Output of a DFT surrogate for real and hypothetical materials.

Paired Th-on-Ti and Ti-on-Th antisites in ThTi3N4 (space group No. 221) (charge: 0) was studied in ML-r2SCAN, where its formation energy of a pair of neighbouring anti-site defects equals -0.04 eV.

CaYAl3O7 (space group P21) was studied in ML-r2SCAN, where its ΔHf equals -3.44 eV/atom.

Within ML-r2SCAN+rVV10, the Rh (100)/rhombohedral GeTe (11-20) interface, coincidence cell 2 (remark: this method failed a lab check) is found to have a work of separation W_sep of 3.34 J/m2.

An interstitial hydrogen atom (H(i)) in cubic zirconium tungstate (space group No. 198) was studied in ML-DD-RSH-CAM (remark: further charges may be stable), where its acceptor ionization energy (−/0) equals 5.96 eV.

Al3TiN4(101) (space group No. 31) was studied in ML-r2SCAN, where its VBM depth below vacuum equals 3.39 eV.

Within ML-r2SCAN, ZrTi2N3(10-1) (space group No. 12) is found to have a vacuum work function of 2.40 eV.

Within ML-r2SCAN, AlCeAu2 (space group No. 123) is found to have a ρ(300 K) of 36.5 uOhm cm.

Within ML-r2SCAN, HfZrN2IBr (space group P21/m) is found to have an estimated VBM–CBM gap of 1.91 eV.

Substitutional strontium on the aluminum site (Sr(Al)) in ordered In0.75Al0.25Sb (space group No. 121) was studied in ML-DD-RSH-CAM (remark: further charges may be stable), where its acceptor ionization energy (−/0) equals 0.04 eV.

MgMn6As4(20-21) (space group No. 187) was studied in ML-r2SCAN, where its vacuum work function equals 4.10 eV.

Within ML-r2SCAN, Sc4Si25Ni4Sn (space group No. 119) is found to have a ΔHf of -0.21 eV/atom.

Within ML-r2SCAN+rVV10, 1L-WSSe (S side down)/Sn (101) is found to have a work of separation without relaxation of 0.36 J/m2.

Within ML-r2SCAN on a learned potential's paths, Cu migration by the interstitial mechanism in Cu2InAlS4 (space group I-4) (charge: 1, path: the easiest) is found to have a diffusion barrier of 0.10 eV.

Substitutional sulfur on the fluorine site (S(F)) in tilasite (CaMg(AsO4)F) was studied in ML-r2SCAN with HSE06 band edges (remark: further charges may be stable), where its acceptor ionization energy (−/0) equals 3.77 eV.

Within ML-r2SCAN, CaNiOSn2 (space group P4/nmm) is found to have a ΔHf of -1.08 eV/atom.

Within ML-r2SCAN, quasi-harmonic to first order, TaNb2I6Br3O3 (space group No. 12) is found to have an average linear CTE at room temperature (r2SCAN) of 20.5 ×10⁻⁶ K⁻¹.

The (210) surface of NiSeO4 (space group Pnma) was studied in ML-r2SCAN+rVV10, where its VBM depth below vacuum equals 7.90 eV.

Within ML-r2SCAN, quasi-harmonic to first order, Cs2Ga2O(OH)6 (space group No. 146) is found to have an average linear CTE at room temperature (r2SCAN) of 21.8 ×10⁻⁶ K⁻¹.

Within ML-r2SCAN, the SiGe (001)–Pd2As interface is found to have an areal energy density of the interface of 0.03 J/m2.

amorphous Se49Te30Ge21 was studied in ML-r2SCAN+rVV10 (remark: a learned potential made the glass), where its elastic modulus equals 15.7 GPa.

Ni2CoAl(110) (space group No. 216) was studied in ML-r2SCAN, where its energy of oxygen adsorption with the regularized-restored SCAN (r²SCAN) functional equals -0.60 eV.

Within ML-r2SCAN+rVV10, 1L-α-In2Se3 (tetrahedral In down)/Co (10-10) is found to have a work of separation without relaxation of 3.02 J/m2.

Al replacing Bi in BiI3 (space group P-31m, trigonal) was studied in ML-DD-RSH-CAM (remark: further charges may be stable), where its (0/+) level relative to the valence band maximum equals 0.37 eV.

A neutral lanthanum monovacancy (V(La)) in LaSnSi2 (space group No. 63) (La-rich chemical potentials) was studied in ML-r2SCAN, where its E_form equals 3.98 eV.

Within ML-TASK, wurtz-stannite Ag2ZnSiS4 is found to have an estimated VBM–CBM gap of 2.82 eV.

Within an ML model of a dielectric-dependent hybrid+SOC, the β-Ga1.75Al0.25O3/β-Al1.25In0.25Ga0.5O3 heterojunction on a (001) β-Al0.5In0.25Ga1.25O3 substrate (remark: this method failed a lab check) is found to have a valence band discontinuity ΔEv (positive if higher in β-Al0.25Ga1.75O3) of 0.23 eV.

Ta6Ni3Sn4Se6O14 (space group No. 36) was studied in ML-r2SCAN+U, where its mh equals 1.76 m_0.

ScNi(SO4)(OH)3 (space group No. 62) was studied in ML-r2SCAN+U, where its mh equals 7.1 m_0.

Within ML-r2SCAN+rVV10, amorphous Se46Te32Sb15Ge7 (remark: a learned potential made the glass) is found to have a density of 5.14 g cm⁻³.

Within ML-HSE06, amorphous As29Ge9Se47S15 (remark: a learned potential made the glass) is found to have an estimated bandgap energy with band tails omitted of 2.39 eV.

Within ML-r2SCAN+rVV10, PbYF5 (space group No. 15) is found to have a bulk modulus B0 of 86 GPa.

Substitutional cobalt on the sulfur site (Co(S)) in Al4C2SeS (space group No. 82) was studied in ML-HSE06 (remark: further charges may be stable), where its acceptor ionization energy (−/0) equals 1.49 eV.